# Surrogate-model predictions for real and hypothetical materials

| formula | space group | functional | lead of parallel spins over the best other order [meV per magnetic atom] |
|---|---|---|---|
| Ti5V3Ga2Co3 | Amm2 | ML-r2SCAN | -6 |
| YV2O4 | Cmmm, No. 65 | ML-r2SCAN | -118 |
| Cs2Co3KS4 | C222, No. 21 | ML-r2SCAN | -112 |
| FeRhO2(MoO4) | P21/c, No. 14 | ML-r²SCAN+U+rVV10 | -40 |